Estimates, from a fitted model

# ML-estimated Debye temperature Θ_D [kelvin]; ML-estimated compression modulus [GPa]; ML-estimated volume per atom [Å³]; ML-estimated melting point [K]; ML-estimated enthalpy of formation [eV/atom]
SbTe6W3 | 147 39.4 26 1300 -0.15
Mo5P2.02B0.98 [I4/mcm] | 496 275 13.2 2200 -0.47
Eu2Ir2S7 | 265 88 19.4 1600 -1.2
Tb2Ni1.602Zn0.178In | 256 81 21 1300 -0.53
BaIn9Zn2 | 187 43.5 26 710 -0.21
CeFeSi3 [I4mm] | 430 113 16.5 1600 -0.61
MnIn2Sb2 | 183 40.8 27 840 -0.14
TmFe2Ga2 | 307 103 16.0 1400 -0.39